Estimates for ideal, clean interfaces

| formula | theory | remark | work of separation [J/m²] |
|---|---|---|---|
| orthorhombic CoAsS(100)/cubic ZnS(100) | ML-estimated r2SCAN+rVV10 | - | 0.74 |
| Fd-3m LaPt2(110) on P-3m1 Rb2PtC2(10-10) | ML-estimated r2SCAN+rVV10 | this method failed a lab check: work of separation | 0.79 |
| cubic Nb3Ge(100)/tetragonal AlInP2(100) [zincblende (110)] | ML-estimated r2SCAN+rVV10 | this method failed a lab check: work of separation | 2.52 |
| CsCl-type ThTe(110)/fcc Al(110) | ML-estimated r2SCAN+rVV10 | - | 1.75 |
| P63/mcm Hf5Al3N(10-10) on P63/mmc Ti2AlN(0001) | ML-estimated r2SCAN+rVV10 | - | 4.08 |
| tetragonal InGaP2(100) [zincblende (110)]/cubic GaN(110) | ML-estimated r2SCAN+rVV10 | - | 1.54 |
| α-Pt2Si(101)/fcc Ag(110) | ML-estimated r2SCAN+rVV10 | - | 2.14 |
| Fm-3m ScS(100) on Fm-3m PbTe(100) | ML-estimated r2SCAN+rVV10 | this method failed a lab check: work of separation | 0.5 |
| hexagonal InGaO3(10-12)/trigonal BiPO4(10-10) | ML-estimated r2SCAN+rVV10 | - | 1.1 |
| PdSi(011) with a V(110) overlayer | ML-estimated r2SCAN+rVV10 | this method has passed no lab check, and failed one on pairs that react | 3.91 |
| HfN(001) with a Ga(010) overlayer | ML-estimated r2SCAN+rVV10 | this method has passed no lab check, and failed one on pairs that react | 2.11 |
| cubic YB12(111)/cubic ScPt(111) | ML-estimated r2SCAN+rVV10 | - | 4.13 |
| cubic YZn(100)/D03 LaMg3(100) | ML-estimated r2SCAN+rVV10 | - | 2.14 |
| cubic K2O(111)/cubic MgAl2O4(100) | ML-estimated r2SCAN+rVV10 | - | 1.08 |
| P63mc AlN(10-10) on Ima2 Ca2Al2O5(010) | ML-estimated r2SCAN+rVV10 | - | 2.99 |
| TiSi2(021) (Cmcm)/trigonal SrMg2As2(0001) | ML-estimated r2SCAN+rVV10 | this method failed a lab check: work of separation | 1.08 |
| fcc Pb(111)/tetragonal Sn(100) | ML-estimated r2SCAN+rVV10 | - | 0.97 |
| trigonal La2O3(0001)/rhombohedral TlBiTe2(0001) | ML-estimated r2SCAN+rVV10 | - | 0.22 |
| A15 Nb3Te(100)/cubic SrHg(100) | ML-estimated r2SCAN+rVV10 | - | 2.08 |
| fcc Th(111)/C15 ScNi2(111) | ML-estimated r2SCAN+rVV10 | - | 3.65 |
| cubic Cs2PtCl6(110)/hexagonal CdS(11-20) | ML-estimated r2SCAN+rVV10 | - | 0.18 |
| tetragonal FePt(100)/hexagonal ZrB2(10-11) | ML-estimated r2SCAN+rVV10 | - | 3.84 |
| CsCl-type HoHg(110)/CrB-type TaB(001) | ML-estimated r2SCAN+rVV10 | - | 3.02 |
| PdSi(111) with a Sr(111) overlayer | ML-estimated r2SCAN+rVV10 | this method has passed no lab check, and failed one on pairs that react | 2.08 |